crystal	space group	theory	remark	predicted band-gap energy [eV]
AlAs<sub>3</sub>Be<sub>2</sub>NSb<sub>2</sub>	No. 92	ML-HSE06	-	0.31
H<sub>12</sub>C<sub>10</sub>BrClO<sub>3</sub>	No. 9	ML-HSE06	-	4.48
CdFe2S4	P-3m1	ML-HSE06	-	1.24
Mo<sub>2</sub>O<sub>3</sub>S	No. 156	ML-GW (G₀W₀@r²SCAN)	-	1.44
Al<sub>2</sub>AsBiMgSe<sub>4</sub>	No. 14	ML-HSE06	-	1.83
O<sub>16</sub>P<sub>4</sub>Si<sub>5</sub>	No. 2	ML-HSE06	-	6.20
CaCr<sub>2</sub>HfS<sub>7</sub>V	No. 5	ML-HSE06	-	1.63
Zr6MoSe12	R-3	ML-HSE06	-	0.00
Br<sub>2</sub>GeSr<sub>3</sub>	No. 12	ML-HSE06	-	0.83
Ca<sub>7</sub>GeMn<sub>16</sub>Sb<sub>16</sub>	No. 12	ML-HSEsol	-	0.32
Be<sub>4</sub>N<sub>4</sub>Th	No. 125	an ML model of an optimally tuned hybrid with spin-orbit coupling	-	3.14
B13H9BrN2	P-1	ML-HSE06	-	4.27
SrNbSbO6	P312	ML-HSE06	-	4.31
HfP<sub>2</sub>Sr	No. 166	ML-DD-RSH-CAM with spin-orbit coupling	-	0.23
Fr6Cl5F	C2/m	ML-HSE06	-	5.53
B7H2BrF4NSe	P-1	ML-HSE06	-	3.40
S<sub>3</sub>Sr<sub>2</sub>Zn	No. 62	ML-HSE06	-	3.37
CHf<sub>3</sub>O<sub>4</sub>	No. 166	ML-HSE06	-	1.71
HoMo6S8	R-3	ML-HSE06	4f levels left out	0.00
LuNbO4	P4/mmm	ML-G0W0 with spin-orbit coupling	-	3.48
C<sub>8</sub>H<sub>10</sub>Cl<sub>2</sub>O<sub>4</sub>Pb<sub>2</sub>	No. 14	ML-HSE06	-	4.73
BaCo<sub>2</sub>FeO<sub>5</sub>	No. 123	ML-HSE06	-	0.10
C<sub>12</sub>H<sub>15</sub>OsO<sub>4</sub>S	No. 2	ML-HSE06	-	3.16
Ba2CuSeO6	I4/mmm	ML-HSE06	-	2.18
BiCuGe<sub>2</sub>Se<sub>6</sub>	No. 15	ML-HSE06	-	1.14
Be<sub>2</sub>Cl<sub>2</sub>Gd<sub>6</sub>INaO<sub>18</sub>Sr<sub>4</sub>Zr<sub>2</sub>	No. 102	ML-DD-r²SCANH with spin-orbit coupling	-	5.41
Al<sub>3</sub>O<sub>7</sub>SrY	No. 4	ML-HSE06	-	5.96
CuH<sub>6</sub>N<sub>6</sub>O<sub>8</sub>Si<sub>10</sub>	No. 2	ML-HSE06	-	3.70
CuO<sub>2</sub>Sn	No. 74	ML-HSE06 with spin-orbit coupling	-	1.23
BiCsS<sub>3</sub>Sn	No. 11	ML-HSE06	-	1.82
Mn2InGaAl2Te6S2	Pm	ML-HSE06	-	1.55
BiSnY<sub>3</sub>	No. 194	ML-HSE06	-	0.00